Compound, Symmetry, System, Method, Remark, Result
SmCoGe9Ir7, No. 12, "Ir and Ge on each other's sites, charge: 0", ML-r2SCAN, -, energy to exchange two nearby atoms 2.1 eV
Ag3In on 4H-SiC(0001), -, -, ML-r2SCAN, -, interface energy 1.8 J/m²
GdZnIn(30-32) slab, No. 189, -, ML-r2SCAN, -, adsorption energy of H by r2SCAN -0.8 eV
Sr-terminated strontium zirconate (101) (orthorhombic perovskite type)/lead(001) interface, -, -, ML-r2SCAN+rVV10, this method failed a lab check, work of separation 0.5 J/m²
Sr3W on amorphous ZrO2, -, -, ML-r2SCAN, a learned potential made the glass; this method failed a lab check, effective work function 3.5 eV
β-AlGaO3/β-Al1.5In0.25Ga0.25O3 on β-Al0.5In0.5GaO3(−201), -, -, an ML model of a dielectric-dependent hybrid+SOC, this method failed a lab check, hole barrier from the first layer into the second 0.1 eV
YPt3Cu6Ag3, Imm2, (100) surface, ML-r2SCAN, -, surface energy 1.4 J/m2
"amorphous SiO2/HfO2 with a mixed-oxide dipole layer (75% In, 25% Tl)", -, -, ML-r2SCAN, a learned potential made the glass; this method failed a lab check; the HfO2 is largely crystalline, threshold shift -0.51 V